ML-r2SCAN predicts that PaSiNi3B (space group P-62m) has a shear modulus of 80 GPa.
ML-r2SCAN gives the orthorhombic Pd$_{4}$Si (001) surface (space group Cmmm) a work function of 4.67 eV.
ML-r²SCAN+rVV10 gives the monoclinic Al$_{2}$GeTe$_{4}$ (110) surface (space group C2/m) a surface energy of 0.27 J/m².
ML-r²SCAN+rVV10 gives glassy ZnO–GeO$_{2}$–SnO$_{2}$ (80 mol% ZnO, 13 mol% GeO$_{2}$, 7 mol% SnO$_{2}$) (remark: a learned potential made the glass) a Young's modulus of 92 GPa.
ML-r2SCAN gives hexagonal V$_{4}$CAs$_{2}$ (space group P$\bar{6}$2m) a plasma frequency of 2.01 eV.
ML-r2SCAN gives Na4Sn (space group R-3m) a plasma frequency of 1.52 eV.
ML-r²SCAN+U predicts that a $\mathrm{Vac_{O}}^{0}$ center in monoclinic Fe$_{2}$Mn$_{3}$O$_{8}$ (space group C2/m) (under oxygen-rich conditions) has a formation energy of 3.33 eV.
an ML model of a dielectric-dependent hybrid + SOC predicts that the SrHf$_{x}$Ge$_{1-x}$O$_{3}$ (x = 0.25)–K$_{x}$Na$_{1-x}$NbO$_{3}$ (x = 0.5) heterointerface, coherently strained to (001)-oriented Ba$_{0.5}$Sr$_{0.5}$HfO$_{3}$ (remark: this method failed a lab check) has an electron barrier from the first layer into the second of -0.91 eV.
ML-r2SCAN gives Te in dilute solid solution in cubic rhodium (space group Fm$\bar{3}$m) a heat of solution from its element of 0.37 eV.
ML-r2SCAN gives melt-quenched amorphous Ni$_{88}$B$_{12}$ (at.%) (remark: a learned potential made the glass) a density of 8.70 g/cm³.
ML-r²SCAN+rVV10 gives TlErS$_{2}$ (0001) covered by hexagonal Co (0001) (remark: this method failed a lab check) a work of separation of 0.68 J/m².
ML-r2SCAN gives the (111) surface of Ni (space group Fm-3m) a work function of 4.93 eV.
an ML model of a dielectric-dependent hybrid + SOC predicts that the β-Al$_{1.25}$In$_{0.25}$Ga$_{0.5}$O$_{3}$–β-Al$_{1.25}$In$_{0.5}$Ga$_{0.25}$O$_{3}$ heterointerface, coherently strained to (010)-oriented β-Al$_{0.25}$Ga$_{1.75}$O$_{3}$ (remark: this method failed a lab check) has a hole barrier from the first layer into the second of -0.01 eV.
ML-r2SCAN gives NaTiO(PO4) (space group Pna21) an electron effective mass of 9.1 electron masses.
ML-r2SCAN predicts that La2Cr2TeSe3O2 (space group Pnma) has a mean linear thermal expansion at 300 K of 11.4 ppm/K.
ML-r²SCAN, averaged at 300 K, over all directions predicts that orthorhombic hafnium carbodiimide (space group Pbcn) has a mean hole mass of 1.29 mₑ.